These calculated values have been blurred a little, so none is exact

At the approximate HSE06 level, the Si-on-Ga substitution next to In on the Ga sublattice in zinc-blende GaAs shows a binding energy for all-neutral constituents of -0.01 eV. According to approximate HSE06, one Zn atom in place of a host Al atom adjacent to a single H interstitial in sapphire (Al2O3) has a binding energy of the neutral pair of 5.42 eV. According to approximate HSE06, Ta in place of one Hf atom next to a Zr vacancy in Hf0.5Zr0.5O2 in hafnia's polar orthorhombic form, with Hf and Zr in alternate (001) planes (remark: Ta_Hf–v_Zr(+1) can rearrange into a lower defect; the host may rearrange around Ta_Hf–v_Zr(+1); Ta_Hf–v_Zr can rearrange into a lower defect; v_Zr(0) can rearrange into a lower defect; the host may rearrange around v_Zr(0); v_Zr can rearrange into a lower defect) has a binding energy (positive if they attract) (Ta_Hf(+1) + v_Zr(0) → Ta_Hf–v_Zr(+1)) of 0.14 eV. At the approximate HSE06 level, substitutional Zn on the Al site with substitutional Li on the Al site as its nearest neighbour in wurtzite AlN shows a binding energy (positive if they attract) (Fermi level at the conduction band's bottom) of -1.15 eV. At the approximate HSE06 level, Ca on Ga's site next to Sc on Ga's site in wurtzite GaN shows a reaction energy gain for Ca_Ga(+1) + Sc_Ga(0) → Ca_Ga–Sc_Ga(+1) of -0.7 eV. At the approximate HSE06 level, Mg at a site normally held by Zn as a nearest neighbour of substitutional Sn on the Ga site in crystalline InGaZnO4, with Ga and Zn ordered in rows shows a binding energy evaluated at the valence band's top of 0.12 eV. According to approximate HSE06, the first-neighbour pair formed by the Zn vacancy and a single Ga atom replacing Zn in wurtzite ZnO has a binding energy associated with Ga_Zn(+1) + v_Zn(-1) → Ga_Zn–v_Zn(0) of 0.6 eV. At the approximate HSE06 level, the C_N-S_N pair in cubic BN shows a pair binding energy at total charge 0 of 0.75 eV. According to approximate HSE06, P substituting for Si and a vacant C site on neighbouring sites in 3C-SiC has an energy released by the reaction P_Si(+1) + v_C(0) + e⁻ → P_Si–v_C(0) of 0.92 eV. According to approximate HSE06, the V_O defect immediately neighbouring a vacancy on the O sublattice in hexagonal La2O3 (remark: v_O–v_O(+4) may not be converged) has a binding energy for E_F pinned at mid-gap of -0.54 eV. According to approximate HSE06, interstitial H beside F replacing an O atom in bixbyite Y2O3 has a fixed-charge binding energy (q = +2) of -0.05 eV. According to approximate HSE06, a Se atom occupying a Si site next to an extra, interstitial N atom in Si-I has a binding energy (positive if they attract) (Se_Si(+1) + N_i(0) → Se_Si–N_i(+1)) of 1.62 eV.